Values estimated by a neural network for possibly hypothetical materials:

Sn5H3BrAuN2O2 (Pbcm) by ML-r²SCAN+rVV10 → effective hole mass 0.96 m₀
P10 Pa1 Rh1 Ru1 Si4 (P1, no. 1), carriers: holes by ML-HSE06 with spin-orbit coupling where it matters, averaged at 300 K, over all directions → average hole effective mass (HSE06) 0.88 m₀
CuPtTeO6 (C2/c) by ML-r2SCAN meta-GGA → effective hole mass 3.5 m₀
As2 Cr1 H2 Li1 O10 V1 (P1, no. 1) by ML-r²SCAN+U → effective hole mass 6.3 m₀
C15 Cl1 Cu2 F13 O2 (P-1, no. 2) by ML-r²SCAN+rVV10 → effective hole mass 10.4 m₀
Mo2 O7 Y2 (Pnnm, no. 58) by ML-r²SCAN+U → effective hole mass 2.86 m₀
C18H22N8O2S2 (P-1, no. 2) by ML-r²SCAN+rVV10 → effective hole mass 8.6 m₀
Ca1 O6 Pd1 Sn2 (Cmmm, no. 65) by ML-r²SCAN+rVV10, averaged at 300 K → direction-averaged hole mass 2.80 m₀